Predictions of a model fitted to DFT for possibly hypothetical materials

Formula, Symmetry, Theory, Maximum theoretical PV efficiency for a 0.5-micrometer-thick absorber (direct absorption only) [%]
rhombohedral BaNi₂(PO₄)₂, "R3̄, no. 148", ML-r²SCAN+U shifted to the HSE06 gap, 0.0
Rb2CuPt2O6, C2/m, ML-r²SCAN shifted to the HSE06 gap, 1.5
orthorhombic ordered Pr₂GeTe₀.₇₅Se₀.₂₅S₄, "Pbcm, no. 57", ML-r²SCAN shifted to the HSE06 gap, 17.6
tetragonal Zr₂NiRuBi₂ intermetallic, "I4̄2d, no. 122", ML-r²SCAN shifted to the HSE06 gap, 15.8
Cs2FeH5, P422, ML-r²SCAN shifted to the HSE06 gap, 1.6
monoclinic Si₁₀H₁₃ClN₂O₃W, "P2₁, no. 4", ML-r²SCAN+rVV10 shifted to the HSE06 gap, 3.5
rhombohedral ordered FrI₀.₅Cl₀.₅, "R3̄m, no. 166", ML-r²SCAN+rVV10 shifted to the HSE06 gap, 0.0
orthorhombic K₅SbS₅, "Immm, no. 71", ML-r²SCAN shifted to the HSE06 gap, 5.9
monoclinic C₂H₉BCsN, "P2₁/c, no. 14", ML-r²SCAN+rVV10 shifted to the HSE06 gap, 0.0
monoclinic cesium rhenium sulfide Cs₂Re₃S₆, "C2/c, no. 15", ML-r²SCAN shifted to the HSE06 gap, 11.9
CaCuCeSeS2, Cmcm, ML-r²SCAN shifted to the HSE06 gap, 7.3
triclinic In₂(TeO₃)₃, "P1̄, no. 2", ML-r²SCAN shifted to the HSE06 gap, 0.0
tetragonal lithium uranium oxide Li₄UO₅, "I4/m, no. 87", ML-r²SCAN shifted to the HSE06 gap + spin-orbit coupling, 0.4
trigonal Rb₆Re₂HgBr₂O₁₀, "P3̄, no. 147", ML-r²SCAN+rVV10 shifted to the HSE06 gap, 0.2
K2YScO4, P2/m, ML-r²SCAN shifted to the HSE06 gap, 0.0
monoclinic CdHf(NO₄)₂, "C2/m, no. 12", ML-r²SCAN shifted to the HSE06 gap, 0.0